Machine-learning estimates, not calculations

{"compound": "monoclinic HfO2", "system": "Be on Hf's site next to C on O's site", "method": "ML-HSE06", "charge-conserving binding energy for Be_Hf(-2) + C_O(+2) → Be_Hf–C_O(0) [eV]": 3.34}
{"compound": "zinc-blende GaP", "space_group": "F-43m", "system": "Al_Ga-Mg_Ga pair", "method": "ML-predicted HSE06", "binding energy (positive if they attract) (Fermi level at the valence band's top) [eV]": 0.01}
{"compound": "h-BN", "space_group": "P63/mmc", "system": "Cl on N's site next to interstitial vanadium (V, which isn't a vacancy)", "method": "surrogate HSE06", "binding energy E_b (Cl_N⁰ + vanadium_i⁰ ⇌ (Cl_N–vanadium_i)⁰, > 0 is attractive) [eV]": 2.53}
{"compound": "alpha-quartz SiO2", "space_group": "P3221", "system": "vacant O site paired with substitutional I on the O site at nearest-neighbour distance", "method": "ML-predicted HSE06", "charge-conserving binding energy for I_O(0) + v_O(-1) → I_O–v_O(-1) [eV]": 1.88}
{"compound": "MgO", "space_group": "Fm-3m", "system": "P on Mg's site next to P on O's site", "method": "ML-estimated HSE06", "complex binding energy with E_F at the valence band's top [eV]": -1.58}
{"compound": "zinc-blende SiGe", "system": "complex of aluminum on the germanium site and a vacant germanium site, an ordered alloy", "method": "ML-estimated HSE06", "energy released by the reaction Al_Ge(-1) + v_Ge(-1) → Al_Ge–v_Ge(-2) [eV]": 0.17}
{"compound": "4H-SiC", "system": "S on the C sublattice directly beside the Ru-on-Si substitution", "method": "surrogate HSE06", "binding energy of the complex formed via Ru_Si(0) + S_C(+2) → Ru_Si–S_C(+2) [eV]": 0.78}
{"compound": "β-Ga2O3", "system": "C_O-Na_i complex", "method": "surrogate HSE06", "binding energy (positive if they attract) (C_O(0) + Na_i(+1) → C_O–Na_i(+1)) [eV]": 0.05}
{"compound": "ZrSiO4", "space_group": "I41/amd", "system": "single F interstitial paired with a single Se atom replacing O at nearest-neighbour distance", "method": "ML-HSE06", "binding energy (positive if they attract) (Fermi level at the valence band's top) [eV]": 1.9}
{"compound": "bixbyite Sc2O3", "system": "interstitial Cr atom and substitutional F on the O site side by side", "method": "ML-HSE06", "association energy for F_O(+1) + Cr_i(+2) → F_O–Cr_i(+3) [eV]": -0.5}
{"compound": "HfZrO4", "space_group": "Pc", "system": "Be_Hf-Lu_Zr complex, an ordered alloy", "method": "ML-estimated HSE06", "binding energy of the +1 complex [eV]": 1.31}
{"compound": "diamond-cubic Ge", "space_group": "Fd-3m", "system": "F_i-Ge_i complex", "method": "surrogate HSE06", "energy released by the reaction F_i(-1) + Ge_i(+2) → F_i–Ge_i(+1) [eV]": 1.07}